## SiGe (110) [F-43m] covered by CdF2 (110) [Fm-3m], coincidence cell 2
ML-r2SCAN+rVV10 results
remark: this method failed a lab check
work of separation: 1.82 J/m²

## InAs (110) [F-43m] covered by LaSeF (10-10) [P6_3/mmc]
ML-r2SCAN+rVV10 results
remark: this method failed a lab check
work of separation: 0.45 J/m²

## Rb2PtS2 (011) [Immm] covered by PbS (100) [Fm-3m]
ML-r2SCAN+rVV10 results
remark: this method failed a lab check
work of separation: 0.47 J/m²

## LaLuO3 (001) [Pnma] covered by LaOF (100) [P4/nmm], coincidence cell 2
ML-r2SCAN+rVV10 results
remark: this method failed a lab check
work of separation: 1.63 J/m²